This document contains no calculations or measurements, only machine-learned estimates of what each named method would give. Some random noise has been added.

Density functional theory with ML-DFT-r2SCAN puts the interfacial segregation energy (energy at the preferred interface site, taking the semiconductor interior as zero) for Sn at a site normally held by Ge at an interface site in the PdIn (CsCl type)/Ge(100) stack (remark: an idealized interface) at -0.34 eV.
In the case of Te at a site normally held by Si at the interface of SiGe(110) with an overlayer of V5Si3 (remark: an idealized interface), the segregation energy (minimum dopant energy over interface sites minus its energy within the semiconductor) from ML-DFT-r2SCAN is about -2.37 eV.
System: the Mn interstitial where V2H (relaxed from COD 2300580) meets Si(100) (remark: an idealized interface); functional: ML-DFT-r2SCAN; dopant segregation energy (positive if the dopant prefers the semiconductor interior to every interface site): about -3.3 eV.
Entry for interstitial Ru at the buried interface of Ti5Si3 (Mn5Si3 type)-covered SiGe(100) (remark: an idealized interface): ML-DFT-r2SCAN segregation energy per atom (most stable interface position minus a position inside the semiconductor) = -3.80 eV.
For interstitial Ti at the interface of Hf5Ge3 (Mn5Si3 type) on Si(100) (remark: an idealized interface), the segregation energy expected from ML-DFT-r2SCAN is -2.4 eV.
For the P_Ge substitutional defect at the Ge(110) face beneath a layer of Re (remark: an idealized interface), the ML-DFT-r2SCAN dopant segregation energy (positive if the dopant prefers the semiconductor interior to every interface site) is about -1.8 eV.
As for the a-TiO2/Ge(100) interface with a single Pt interstitial (remark: an idealized interface; a learned potential made the glass), the energy of segregation (dopant at the optimal interface site minus dopant in the semiconductor) with ML-DFT-r2SCAN comes out at about -0.6 eV.
Modelling interstitial O at the junction of Zr5Te4 and Si(110) (remark: an idealized interface) with ML-DFT-r2SCAN, one finds that the bulk-to-interface segregation energy is about -1.2 eV.
Based on ML-DFT-r2SCAN, the interface segregation energy (referenced to the dopant inside the semiconductor, negative if the best interface site attracts it) for interstitial Zn at the interface between YNi and Si(100) (remark: an idealized interface) is estimated at -2.1 eV.
When a single Ni interstitial placed at the Y2In-on-Si(100) interface (remark: an idealized interface) is treated with ML-DFT-r2SCAN, the segregation energy is -1.2 eV.
For the F interstitial at an interface site in the TaIr3/Si(110) stack (remark: an idealized interface), we find the ML-DFT-r2SCAN minimum segregation energy (interface minus semiconductor interior, at the most favourable site) to be -2.3 eV.
The entry for the HfRu (relaxed from COD 1538250)/Si(110) heterointerface hosting Al on a host lattice site (remark: an idealized interface) records the ML-DFT-r2SCAN dopant segregation energy (positive if the dopant prefers the semiconductor interior to every interface site) as -1.51 eV.
Question: For the C interstitial at the interface of Si(100) with an overlayer of CuTe (remark: an idealized interface), what is the interfacial dopant segregation energy in ML-DFT-r2SCAN? Answer: about -0.76 eV.
Question: For a substitutional Te atom at the buried interface of ZrAs-covered Si(111) (remark: an idealized interface), what is the segregation energy (best interface site versus semiconductor bulk, negative values favour pile-up) in ML-DFT-r2SCAN? Answer: about -0.5 eV.
In the ML-DFT-r2SCAN description of the Hf/Si(110) interface with S substituting for Si (remark: an idealized interface), the energy of segregation (dopant at the optimal interface site minus dopant in the semiconductor) is -2.9 eV.
